Pt8PdRu2 (C2/m, #12), neutral v_{Ru} center, ruthenium chemical potential at its upper limit | ML-DFT-r2SCAN | formation energy: 0.87 eV
ordered BeS0.6Se0.4 (C2/m, #12) | ML-DFT-r2SCAN | mean lattice thermal conductivity with one isotope of each element at 300 K by the Boltzmann equation in r2SCAN: 41 W/(m K)
Gd2Fe2CaO (I4/mmm, #139) | ML-DFT-r2SCAN | formation energy: -0.88 eV/atom
La(111)/brookite-type TiO2(110) | ML-r²SCAN+rVV10 with HSE06 band edges | electron barrier: 0.27 eV
Cu2C3S3 (P-1, #2), (001) face | ML-r²SCAN+rVV10 | work function: 5.14 eV
Ni3In4 (Pnma), (100) surface | ML-DFT-r2SCAN | work function: 4.22 eV
CsB4O6 (R-3, #148) | ML-DFT-r2SCAN | bulk modulus: 37.4 GPa
CeSrLiS3 (Pnma, #62) | ML-DFT-r2SCAN | electron effective mass: 1.76 m_e
VSi3 gate on amorphous HfO2 | ML-DFT-r2SCAN (remark: a learned potential made the glass; this method failed a lab check) | effective work function: 3.87 eV
glassy Si0.6Mg0.4O0.868N0.488 | ML-DFT-HSE06 (remark: a learned potential made the glass) | estimated gap with tail states: 4.21 eV
glassy Si0.61B0.39O1.313N0.328 | ML-r²SCAN+rVV10 (remark: a learned potential made the glass) | density: 2.18 g/cm³
Lu2Sr3O6 (I4/mmm, #139) | ML-G0W0 with spin-orbit coupling | estimated band gap: 4.68 eV
Al3Sc(111)/baddeleyite-type ZrO2(−111) | ML-r²SCAN+rVV10 (remark: this method failed a lab check) | work of separation: 1.21 J/m²
glassy 56.6Ga2O3–20.4P2O5–23CaO (mol%) | ML-r²SCAN+rVV10 (remark: a learned potential made the glass) | density: 4.09 g/cm³
AlAs1−xSbx (x = 0.6875)/AlxGa1−xSb (x = 0.75) heterojunction, strained to InAs (001) | ML-HSE06+SOC (remark: this method failed a lab check) | hole barrier from the first layer into the second: -0.26 eV
Pm-3m ScAl3(111) on F-43m BP(110) | ML-r²SCAN+rVV10 with HSE06 band edges (remark: this method failed a lab check) | electron barrier: 1.21 eV
glassy Se14Ga86 | ML-r²SCAN+D3 (remark: a learned potential made the glass) | formation energy: -0.48 eV/atom
ThTe2 (thorium ditelluride) (P-3m1, #164) | ML-DFT-HSE06 | estimated band gap: 1.89 eV
Rh2CoPd (Fm-3m) | ML-DFT-r2SCAN | estimated band gap: 0.00 eV
Sr2Sb2O7 (Imma), interstitial Sb | ML-DFT-HSE06 (remark: further charges may be stable) | transition level above valence band (+1/0): 3.39 eV
GaAs1−xPx (x = 0.6875)/AlAs1−xPx (x = 0.875) heterojunction, strained to GaAs (001) | ML-HSE06+SOC (remark: this method failed a lab check) | electron barrier from the first layer into the second: -0.46 eV
ZrPd3 contact to β-Ga2O3(001) | ML-DFT-r2SCAN | interface energy: 0.49 J/m²
Zr3Y4O12 (C2/m, #12), 300 K | ML-DFT-r2SCAN | isotopically pure lattice thermal conductivity: 6.6 W/(m K)
film of cubic In2O3(100) on cubic RbAu(110) | ML-r²SCAN+rVV10 with HSE06 band edges | valence offset (film less substrate): -2.92 eV
TbSBr (Pmmn) | ML-DD-r²SCANH with spin-orbit coupling (remark: 4f levels left out) | estimated band gap: 4.63 eV
amorphous Si57Y22Al21 oxynitride with 31% N | ML-DFT-r2SCAN (remark: a learned potential made the glass) | estimated gap with tail states: 3.60 eV
double perovskite PtNiLa2O6, (112) face | ML-r²SCAN+U | ionization potential: 5.48 eV
AgRuP (P4/nmm, #129) | ML-DFT-HSE06 | estimated band gap: 0.00 eV
Ru3IrBi3Sr7O21 (C2/m, #12) | ML-r²SCAN+U | formation energy: -2.07 eV/atom
GaPt2Ba (Pmmn, #59) | ML-DFT-PBEsol | shear modulus: 23.3 GPa
Be3CaO4 (P-62c, #190) | ML-r²SCAN+rVV10 | formation energy: -3.05 eV/atom
ordered MgSe0.5S0.5 (P-4m2, #115), (112) face | ML-DFT-r2SCAN | ionization potential: 6.49 eV